According to ML-r2SCAN+rVV10 with HSE06 band edges, a CoAl(110) coating on Ta$_3$N$_5$(110) has an n-SBH of 0.39 eV.